Calculated results with some random noise added

We ran approximate HSE06 on the first-neighbour pair formed by the H_i defect and the O vacancy in monoclinic ZrO2 and found that its binding energy for v_O(+2) + H_i(+1) → v_O–H_i(+3) is -0.56 eV.
We ran approximate HSE06 on the K_Sn substitutional defect with the O monovacancy as its nearest neighbour in litharge-type SnO (remark: at or just beyond a band edge in HSE06) and found that its transition level above valence band (+1/-1) is 0.8 eV.
We ran approximate HSE06 on W on Hf's site next to interstitial H in monoclinic HfO2 and found that its transition level above valence band (+3/+2) is 2.73 eV.
We ran approximate HSE06 on Sc substituting for Al directly beside substitutional Li on the Al site in 2H-AlN and found that its charge-conserving binding energy for Li_Al(+1) + Sc_Al(0) → Li_Al–Sc_Al(+1) is 0.02 eV.
When substitutional fluorine on the oxygen sublattice next to nitrogen on the oxygen site in bixbyite Y2O3 is calculated with approximate HSE06, the binding energy (Fermi level at the conduction band's bottom) is 0.03 eV.
We ran approximate HSE06 on a nearest-neighbor pair of an oxygen interstitial and carbon on the silicon site in 4H-SiC (remark: C_Si–O_i(+3) can rearrange into a lower defect; the host may rearrange around C_Si–O_i(+3); C_Si–O_i can rearrange into a lower defect) and found that its pair binding energy at total charge +3 is 1.8 eV.
We ran approximate HSE06 on the Ti_Hf substitutional defect with substitutional P on the Si site as its nearest neighbour in zircon-type HfSiO4 (remark: P_Si–Ti_Hf(-5) may not be converged; some electrons of P_Si(-3) may be the host's own) and found that its binding energy (positive if they attract) (P_Si(-3) + Ti_Hf(-2) → P_Si–Ti_Hf(-5)) is -0.78 eV.
When the Zr interstitial carrying total charge +4 in InGaZnO4 [P2/m] (ordered crystalline) is calculated with approximate HSE06 (remark: In r2SCAN a form with the displaced host atom further from the guest, or the host further rearranged, lies up to 0.9 eV below the lowest compact form), the migration enthalpy (along [0 1 0]) is 1.97 eV.